Machine-learning estimates for real and hypothetical materials:

[ML-r2SCAN+rVV10] orthorhombic rubidium rhenium bromide (RbReBr4) (Pnn2): predicted minimum direct energy gap = 1.17 eV
[ML-HSE06] rhombohedral gallium tungsten nitride (Ga2WN4) (R-3): predicted minimum direct energy gap = 3.68 eV
[ML-r2SCAN+rVV10] hexagonal Na2Pb3C3O9F2 (P6_3/mmc): predicted minimum direct energy gap = 4.16 eV
[ML-r2SCAN+U] orthorhombic scandium titanium oxide (Sc2TiO5) (Cmc2_1): predicted minimum direct energy gap = 3.93 eV
[ML-r2SCAN+U] monoclinic barium sodium molybdenum fluoride (Ba2NaMo2F11) (Cm): predicted minimum direct energy gap = 4.28 eV
[ML-HSE06] triclinic Pb3FeV2Al6S18 (P-1): predicted minimum direct energy gap = 1.95 eV
[ML-HSE06] triclinic Fe2CaNaGe4O12 (P1): predicted minimum direct energy gap = 1.48 eV
[ML-GW (G0W0 from r2SCAN)] rhombohedral MnGeB2O6 (R-3): predicted minimum direct energy gap = 5.84 eV